crystal & space group & functional & mean electron effective mass [electron masses] \\
\hline
Ag4GePd4F18 & P-1 & ML-r²SCAN & 7.4 \\
Ca2GaSbSe5 & Cmc21 & ML-r2SCAN+rVV10 & 0.30 \\
La2YMgO5Cl & Pcca & ML-r2SCAN+rVV10 & 1.25 \\
Cd2I18MnPb6 & P-1 & ML-r2SCAN+rVV10 & 0.83 \\